Predictions of a model fitted to DFT for real and hypothetical materials (not calculations)

compound, symmetry, theory, result
OsTe2, Pnma, ML-r2SCAN, high-frequency dielectric constant 18.6
Ba2 O6 Sr1 Te1, I4/m, ML-r2SCAN, high-frequency dielectric constant 3.63
Cl2 Mn1, P-3m1, ML-r2SCAN+U+rVV10 and HSE06, high-frequency dielectric constant 3.17
BaGe2O4, P212121, ML-r2SCAN, ε_∞ (r2SCAN) 3.47
AcSc3Te6, Ia-3, ML-HSE06, high-frequency dielectric constant 9.0
BaCo(CO3)2, P-1, ML-HSE06, high-frequency dielectric constant 2.91
Bi1 Ga3 O6, P-1, ML-HSE06, high-frequency dielectric constant 4.07
As7 B8 Sb1, F-43m, ML-r2SCAN, high-frequency dielectric constant 9.7
Cr8 F56 Hg7 Mn1, Aea2, ML-HSE06, high-frequency dielectric constant 2.66
Ga1 I1 Se1, R3m, ML-r2SCAN, ε_∞ (r2SCAN) 5.88
H1 K1 O3 Se1, P-1, ML-r2SCAN, high-frequency dielectric constant 2.65
Er2 Se14 Te1 Zr3, Immm, ML-r2SCAN and r2SCAN+rVV10, high-frequency dielectric constant 10.4
SrBi2O4, I41, ML-HSE06, high-frequency dielectric constant 4.31
Co1 Cu4 O20 S2 Ti3, P1, ML-HSE06, high-frequency dielectric constant 5.10
As1 Ca1 P1 Sn1, I2_12_12_1, ML-r2SCAN, high-frequency dielectric constant 9.0
Ga3 Mn1 O6, Ibca, ML-HSE06, high-frequency dielectric constant 4.15
Nb2 S10 Sb1, P2_12_12, ML-HSE06, high-frequency dielectric constant 5.43
Ba1 Ca1 P4 Si2, I-4, ML-r2SCAN, high-frequency dielectric constant 8.7
C1 O6 Ti2, P2_1/c, ML-r2SCAN, ε_∞ (r2SCAN) 5.16
V2TaO4, Fd-3m, ML-HSE06, high-frequency dielectric constant 6.62
As1 Cl5 I5 Rb4 Sb1, I-4c2, ML-r2SCAN and r2SCAN+rVV10, high-frequency dielectric constant 4.30
Cs1 Hf1 K1 O3, Pnma, ML-HSE06, high-frequency dielectric constant 3.05
LiBH16C5N2, Pbca, ML-HSE06, high-frequency dielectric constant 2.29
Al2 Cu1 H1 O4, P2_1/m, ML-HSE06, high-frequency dielectric constant 3.50